Al0.8125Ga0.1875Sb/In0.75Al0.125Ga0.125As on In0.6875Al0.3125As(110) was studied in ML-HSE06 + SOC (remark: this method failed a lab check), where its barrier height for electrons going from Al$_{0.8125}$Ga$_{0.1875}$Sb to In$_{0.75}$Al$_{0.125}$Ga$_{0.125}$As equals -0.84 eV. monoclinic CuF$_{12}$RbRhSb$_2$ (C2, #5) was studied in ML-r2SCAN, where its valence-band hole effective mass equals 14.0 m_e. Within ML-r2SCAN+U, the monoclinic As$_2$O$_8$SrV(001) surface (C2/m, #12) (from the bulk band edges) is found to have an ionization potential (IP) of 4.50 eV. Within ML-r2SCAN+rVV10, the orthorhombic GeSSe$_3$(010) surface (Pna2$_1$, #33) is found to have an ionization potential (IP) of 5.69 eV.